Rough figures, taken from calculations and perturbed at random.

Based on approximate r²SCAN+rVV10, the work of separation per unit area for SrMoO4(001) [I4_1/a] with an YZn(100) [Pm-3m] overlayer (remark: this method failed a lab check: work of separation) is estimated at about 1.7 J m⁻².
Our approximate HSE06 hybrid DFT estimate of the E_b (energy cost of separating the pair) for neutral pair from neutral constituents for the aluminum-aluminum pair (AlB–AlB) in h-boron nitride (P6_3/mmc, #194) (remark: Al_B–Al_B(0) has rearranged away from the named sites) is 0.6 eV.
In this work, the upper limit of the migration energy for three-dimensional diffusion for the zinc–vacancy pair moving on the tantalum sublattice in TaN (tantalum nitride) (P-6m2, #187, WC-type) at the approximate r2SCAN meta-GGA level is 4.9 eV.
The transition level (4-/2-) above E_v for Ba on Hf's site next to C on O's site in monoclinic HfO2 (P21/c) (remark: Ba_Hf–C_O(-2) has rearranged away from the named sites; the host may rearrange around Ba_Hf–C_O(-2)), according to approximate r2SCAN meta-GGA, is about 4.16 eV.
The approximate HSE06 hybrid DFT E_b (energy cost of separating the pair) for neutral pair from neutral constituents for the nitrogen-boron pair (NC–BSi) in 4H-silicon carbide is 3.7 eV.
The table lists the approximate r²SCAN+rVV10 with HSE06 band edges hole barrier from BaSnO3 into InGaSb2 for Pm-3m BaSnO3(100) on P-4m2 InGaSb2(001) [zincblende (100)] as about -2.6 eV.
With the approximate HSE06 hybrid DFT functional, the E_b (energy cost of separating the pair) for neutral pair from neutral constituents for the zinc-silicon pair (ZnIn–SiIn) in zinc-blende indium phosphide (F-43m, #216) works out to about 1.7 eV.
In approximate PBE0, the transition level (2-/0) above E_v associated with the scandium-lanthanum pair (ScHf–LaHf) in ferroelectric orthorhombic hafnia (remark: the host may rearrange around La_Hf–Sc_Hf(0)) is 2.21 eV.
The approximate PBE0 data give the transition level (2-/0) below E_c for the hydrogen-fluorine pair (H_i–F_O) in monoclinic zirconium dioxide (P2_1/c, #14) (remark: at or just beyond a band edge in HSE06) as 0.42 eV.
For Pd migration by the vacancy mechanism in NiSi (Pnma, orthorhombic, on Ni's site, paired with a vacancy of Ni), the approximate r2SCAN meta-GGA energy barrier for three-dimensional migration is about 2.10 eV.
The table lists the approximate r2SCAN meta-GGA highest solute-jump saddle-point energy E_sp for the chlorine–vacancy pair moving on the sulfur sublattice in ZnS (zinc sulphide) (F-43m, #216, zinc-blende, q=+3) (remark: The guest and the vacancy have formal charges of one sign, so they may repel, and be kept together only by the definition) as about 0.9 eV.
Result for boron interstitial migration in Ti (titanium) (P6_3/mmc, #194, hcp), approximate r2SCAN meta-GGA level, upper limit of the migration energy for three-dimensional diffusion: about 0.96 eV.
At the approximate r²SCAN (VASP, relaxed) level, the segregation energy E_seg from the bulk for P for Si in plane 1 (site 3, with 2 Ti, 1 Ge and 2 Si as neighbours) at a contact of amorphous Ti0.50(Si,Ge)0.50 on Si0.5Ge0.5, sample 16 is about -1.7 eV.
The predicted ΔE relative to the closest pair (lowest found, q = -4, d = 4.6 Å) for the strontium-carbon pair (SrHf–CO) in monoclinic hafnia (P2_1/c, #14), using approximate r2SCAN meta-GGA, is -0.8 eV.
The approximate HSE06 hybrid DFT data give the E_b (energy cost of separating the pair) for neutral pair from neutral constituents for the carbon-carbon pair (C_i–C_Si) in diamond cubic silicon as 1.4 eV.
Approximate HSE06 hybrid DFT predicts the E_b (energy cost of separating the pair) for neutral pair from neutral constituents for the zinc-cadmium pair (ZnIn–CdIn) in zinc-blende indium phosphide (F-43m, #216) (remark: the host may rearrange around Cd_In–Zn_In(0)) to be about -0.1 eV.
For reference, the approximate r2SCAN meta-GGA site energy inside Si0.5Ge0.5 with respect to that inside Si for substitutional In on Ge or Si sites at the Si0.5Ge0.5/Si(110) interface (1.19×10¹⁴ per cm²) (remark: the alloy is an ordered stand-in) is -0.34 eV.
[approximate r2SCAN meta-GGA] The Q (diffusion) for the ruthenium–vacancy pair moving on the molybdenum sublattice in Mo (molybdenum) (Im-3m, #229, bcc) is 4.1 eV.
